Tl2Cu2Zr3S8 [C2/m], Br on S's site, in the growth that favours it most
functional: ML-r2SCAN with HSE06 band edges
remark: further charges may be stable
formation energy with Fermi level in mid gap: 0.33 eV

Bi6TeO12 [R-3], interstitial Bi, in the growth that favours it most
functional: ML-r2SCAN with HSE06 band edges
remark: further charges may be stable
formation energy with Fermi level in mid gap: 3.68 eV

Cu(100)/ML MoSi₂N₄ contact
functional: ML-r2SCAN+rVV10
unrelaxed work of separation: 0.50 J/m²

Y6In13Bi9S42 [Ibca], In vacancy, in the growth that favours it most
functional: ML-r2SCAN+rVV10 with HSE06 band edges
remark: further charges may be stable
formation energy with Fermi level in mid gap: 1.48 eV